ML-r2SCAN gives Ni4MnV (#12) a magnetic moment of 0.22 μB/atom.

ML-PBE0 gives PtCd7Sr24O32 (#38) a magnetic moment of 0.00 μB/atom.

ML-r2SCAN gives Rh3O4 (P-3) a magnetic moment of 0.00 μB/atom.

ML-r2SCAN+rVV10 predicts that CrGe9Bi2Se10 (#139) has a magnetic moment of 0.13 μB/atom.

ML-r2SCAN gives Sn2CoSc3 (#62) a magnetic moment of 0.00 μB/atom.

ML-HSE06+D3 gives TlLaO3 (#148) a magnetic moment of 0.00 μB/atom.

ML-PBEsol gives AgPdMg (#216) a magnetic moment of 0.00 μB/atom.

ML-r2SCAN predicts that SnMn2 (#62) has a magnetic moment of 0.00 μB/atom.

ML-r2SCAN+rVV10 predicts that Ra3H2Si2O6 (R-3m) has a magnetic moment of 0.00 μB/atom.

ML-r2SCAN+U predicts that CaLa3Mn2TiVO12 (P21) has a magnetic moment of 0.00 μB/atom.

ML-r2SCAN gives Fe3ZnGe2 (#85) a magnetic moment of 0.00 μB/atom.

ML-r2SCAN predicts that Bi5Cu5Eu3Ba4O20 (#123) has a magnetic moment of 0.01 μB/atom.